Estimates for ideal, clean interfaces

P4/mmm BaNb4O6(001) on P63mc InN(11-20) was studied in estimated r2SCAN+rVV10 (remark: this method failed a lab check: work of separation), where its work per unit area to separate the interface into two free surfaces equals 2.05 J/m^2.
Within estimated r2SCAN+rVV10, Cd(10-10) (P6_3/mmc) on Sn(110) (I4_1/amd) is found to have a work per unit area to separate the interface into two free surfaces of 1.07 J/m^2.
Within estimated r2SCAN+rVV10, HfW2(111) (Fd-3m) on Ag(111) (Fm-3m) is found to have a work per unit area to separate the interface into two free surfaces of 3.19 J/m^2.
Within estimated r2SCAN+rVV10, Nb2AlC(0001) (P6_3/mmc) on ScSi(111) (Cmcm) is found to have a work per unit area to separate the interface into two free surfaces of 3.88 J/m^2.
Within estimated r2SCAN+rVV10, I4/mcm Ba3TiS5(001) on Cmcm Sr3Sn2O7(100) is found to have a work per unit area to separate the interface into two free surfaces of 0.57 J/m^2.
Within estimated r2SCAN+rVV10, P-3m1 Ti2O(10-10) on Pnma PtSi(011) is found to have a work per unit area to separate the interface into two free surfaces of 3.95 J/m^2.
Within estimated r2SCAN+rVV10, TiC(100) (Fm-3m) on Ag2SiS3(001) (P2_1/c) (remark: this method failed a lab check: work of separation) is found to have a work per unit area to separate the interface into two free surfaces of 0.59 J/m^2.
Within estimated r2SCAN+rVV10, TiSi2(010) (Fddd) on NdCd(111) (Pm-3m) is found to have a work per unit area to separate the interface into two free surfaces of 2.54 J/m^2.
Within estimated r2SCAN+rVV10, GeO2(110) (P4_2/mnm) on TiCoSb(110) (F-43m) is found to have a work per unit area to separate the interface into two free surfaces of 1.47 J/m^2.
Within estimated r2SCAN+rVV10, P6222 NbGe2(10-11) on P6222 NbSi2(10-11) is found to have a work per unit area to separate the interface into two free surfaces of 4.54 J/m^2.
Within estimated r2SCAN+rVV10, Li(110)/Ni2Si(100) (remark: this method has passed no lab check, and failed one on pairs that react) is found to have a reversible work per unit area to separate the interface into two free surfaces of 2.41 J/m^2.
Within estimated r2SCAN+rVV10, ZnGa2O4(110) (Fd-3m) on Rh2S3(001) (Pbcn) is found to have a work per unit area to separate the interface into two free surfaces of 1.36 J/m^2.